| compound | symmetry | system | method | remark | result |
|---|---|---|---|---|---|
| ZrCu6Al6 | No. 71 | (0 1 0) facet | ML-DFT-r2SCAN | - | E_vac − E_F 4.52 eV |
| BaTi0.5Hf0.5O3/LaLu0.75Al0.25O3 heterostructure, (001) orientation, at the in-plane lattice constant of BaHf0.5Ti0.5O3 | - | - | an ML model of a dielectric-dependent hybrid+SOC | this method failed a lab check | electron barrier from BaHf0.5Ti0.5O3 into LaAl0.25Lu0.75O3 2.68 eV |